Estimated by a model fitted to DFT

surrogate r²SCAN+rVV10 gives a Mo3Te4(10-11) [R-3]/SmRh(100) [Pm-3m] stack a work of separation of 2.3 J/m².
surrogate r²SCAN+rVV10 predicts that a Cu(111) [Fm-3m]/ZnGeAs2(100) [I-42d] stack (remark: this method failed a lab check: work of separation) has a work of separation of 1.7 J/m².
surrogate r²SCAN+rVV10 predicts that an ErMg(111) [Pm-3m]/VIr3(111) [Pm-3m] stack has a work of separation of 3.9 J/m².
surrogate r²SCAN+rVV10 gives a KBr(110) [Fm-3m]/Ga2O3(100) [C2/m] stack a work of separation of 0.4 J/m².
surrogate r²SCAN+rVV10 gives a SrHg(100) [Pm-3m]/CsCl(110) [Pm-3m] stack (remark: this method failed a lab check: work of separation) a work of separation of 0.3 J/m².
surrogate r²SCAN+rVV10 predicts that a SnF4(001) [I4/mmm]/Cu2CdSnS4(001) [I-42m] stack has a work of separation of 0.4 J/m².
surrogate r²SCAN+rVV10 predicts that Fm-3m Cu(110) on P63/mmc WB2(0001) has a work of separation of 4.2 J/m².
surrogate r²SCAN+rVV10 predicts that a NbN(10-11) [P-6m2]/Er(10-11) [P63/mmc] stack has a work of separation of 3.3 J/m².
surrogate r²SCAN+rVV10 gives Fm-3m TaN(100) on I-42d CuPN2(101) (remark: this method failed a lab check: work of separation) a work of separation of 2.4 J/m².
surrogate r²SCAN+rVV10 predicts that a CdSnP2(110) [I-42d]/CdTe(110) [F-43m] stack has a work of separation of 0.5 J/m².
surrogate r²SCAN+rVV10 gives a CdSe(10-10) [P63mc]/Dy2O2Te(101) [I4/mmm] stack a work of separation of 0.6 J/m².
surrogate r²SCAN+rVV10 predicts that a Li(100) [Im-3m]/W(110) [Im-3m] stack has a work of separation of 2.4 J/m².
surrogate r²SCAN+rVV10 predicts that a Zr5Si3(10-10) [P63/mcm]/GaPO4(10-12) [P3121] stack (remark: this method failed a lab check: work of separation) has a work of separation of 2.9 J/m².
surrogate r²SCAN+rVV10 predicts that a Cs(110) [Im-3m]/RuO2(110) [P42/mnm] stack has a work of separation of 1.5 J/m².
surrogate r²SCAN+rVV10 predicts that a HfSiS(001) [P4/nmm]/MgCu2(100) [Fd-3m] stack has a work of separation of 1.3 J/m².
surrogate r²SCAN+rVV10 gives an In(110) [I4/mmm]/WN(0001) [P-6m2] stack a work of separation of 3.1 J/m².